a (10-13)-oriented Sc2ZrO surface (P6_3/mmc) was studied in ML-r2SCAN, where its surface formation energy equals 1.43 J m⁻².

Within ML-r2SCAN+rVV10 with HSE06 band edges, Pd (111) on top of Li2SiO3 (100) (lithium metasilicate type) is found to have an n-SBH of 4.01 eV.

CuPd(110) on HfSiO4(100) (zircon structure) was studied in ML-r2SCAN+rVV10 with HSE06 band edges, where its n-SBH equals 3.00 eV.

Within ML-r2SCAN+rVV10 with HSE06 band edges, sulfur incorporated on the bromine sublattice (S_Br) in FeAgAu2Br2Cl2 (I4/mmm) (under the most favorable growth conditions for the defect) (remark: further charges may be stable) is found to have a defect formation energy with E_F halfway between the VBM and CBM of 0.80 eV.

TaSiBa (I4mm) was studied in ML-LDA, where its shear modulus equals 24.3 GPa.

CsCa3CdIn6Pd3 (Pm-3m) was studied in ML-r2SCAN (remark: without LO-TO splitting), where its ω_max(Γ) equals 199 cm^-1.

a (100)-oriented ZnSn surface (P-43m) was studied in an ML model of the study of adsorption in HSE06+D4 (starting from r2SCAN's structures), where its E_ads(H) from HSE06+D4 equals 0.23 eV.

Within ML-r2SCAN+rVV10, amorphous Ti57Si28W15 oxide (remark: a learned potential made the glass) is found to have a ΔE_form of -2.98 eV/atom.

Within ML-HSEsol, Li16Cd7SnSi8Se24S8 (Cm) is found to have an estimated bandgap of 2.37 eV.

Within ML-r2SCAN with HSE06 band edges, bismuth incorporated on the tin sublattice (Bi_Sn) in TlAlSnS3 (P2_1/m) (remark: further charges may be stable) is found to have a donor level (+/0) above E_v of 0.74 eV.

Within ML-r2SCAN, Ca2Pd2In3 (C2/m) is found to have a shear modulus of 29.6 GPa.

Within ML-r2SCAN+U, AlVO3 (P-1) is found to have an incompressibility of 223 GPa.

Within ML-r2SCAN+rVV10, hexagonal YCuO2 (11-20)/rhombohedral YOF (0001) (remark: this method failed a lab check) is found to have a work of separation W_sep of 0.80 J m⁻².

Within ML-HSE06, a (0001)-oriented SrV2O5 surface (P31c) (from the bulk band edges) is found to have an IP of 4.03 eV.

Within ML-r2SCAN+rVV10 with HSE06 band edges, cubic MgAu (111) on a tetragonal LaCuOS (001) substrate (remark: this method failed a lab check) is found to have an n-SBH of 1.80 eV.

TmPtAl (Pnma) was studied in ML-r2SCAN, where its electrical resistivity at 300 K equals 27.9 μΩ·cm.

Within ML-r2SCAN+rVV10, TiN (001) on top of GaPO4 (01−12) (berlinite type) (remark: this method failed a lab check) is found to have a work of separation W_sep of 1.22 J m⁻².

ZnScN (P3) was studied in ML-r2SCAN+rVV10, where its shear modulus equals 61 GPa.

Y2O3-SiO2 glass (46.2 mol% SiO2, balance Y2O3) was studied in ML-r2SCAN+rVV10 (remark: a learned potential made the glass), where its ΔE_form equals -3.61 eV/atom.

Within ML-r2SCAN with HSE06 band edges, Y on GaN(0001) (remark: this method failed a lab check) is found to have an n-SBH of 1.01 eV.

Zr2Ta2C2AsP (Pm) was studied in ML-r2SCAN, where its shear modulus equals 138 GPa.

Within ML-HSE06, a (100)-oriented Sr8ZrTi7O24 surface (I4mm) (from the bulk band edges) is found to have an IP of 6.36 eV.

a (1-12)-oriented Sr2ZrTi2O8 surface (P1) was studied in ML-r2SCAN+U, where its surface formation energy equals 1.15 J m⁻².

CuZrSe2 (P-3m1) was studied in ML-r2SCAN, where its Drude plasma energy ħΩ_p equals 3.97 eV.